Properties predicted by machine learning for known or invented materials (not first-principles results)

CaSnS3 (110) (Pm-3m) with an orthorhombic SrN6 (011) overlayer
functional: ML-r²SCAN+rVV10
remark: this method failed a lab check
work of separation: 0.5 J/m²

mullite-type Bi2Al4O9 (100) with a hexagonal MnAs (10-10) overlayer
functional: ML-r²SCAN+rVV10
remark: this method failed a lab check
work of separation: 0.4 J/m²

cubic ZnSe (100) with a rhombohedral InSe (0001) overlayer, fit 2
functional: ML-r²SCAN+rVV10
remark: this method failed a lab check
work of separation: 0.3 J/m²

orthorhombic TiGe2 (010) with a trigonal TiSe2 (0001) overlayer
functional: ML-r²SCAN+rVV10
remark: this method failed a lab check
work of separation: 0.6 J/m²

cubic BaSnO3 (110) with a cubic RbH (110) overlayer
functional: ML-r²SCAN+rVV10
remark: this method failed a lab check
work of separation: 1.1 J/m²

P42/mnm MoO2(101) on I-42d AgAlSe2(101)
functional: ML-r²SCAN+rVV10
remark: this method failed a lab check
work of separation: 1.1 J/m²

C2/m SrBi2O4(100) on Fm-3m NaF(100)
functional: ML-r²SCAN+rVV10
remark: this method failed a lab check
work of separation: 0.2 J/m²

cubic ZnSe (110) with an orthorhombic CaSO4 (010) overlayer
functional: ML-r²SCAN+rVV10
remark: this method failed a lab check
work of separation: 0.3 J/m²

rhombohedral FeBO3 (10-14) with a tetragonal Sn (110) overlayer
functional: ML-r²SCAN+rVV10
remark: this method failed a lab check
work of separation: 0.8 J/m²

Fm-3m Cu(100) on Fd-3m La2Zr2O7(110)
functional: ML-r²SCAN+rVV10
remark: this method failed a lab check
work of separation: 0.8 J/m²

monoclinic ScAl3N4 (010) [wurtzite (11-20)] with a TiO2 (100) (P42/mnm) overlayer
functional: ML-r²SCAN+rVV10
remark: this method failed a lab check
work of separation: 1.8 J/m²

trigonal CaMg2Bi2 (0001) with a TiSi2 (111) (Fddd) overlayer
functional: ML-r²SCAN+rVV10
remark: this method failed a lab check
work of separation: 0.9 J/m²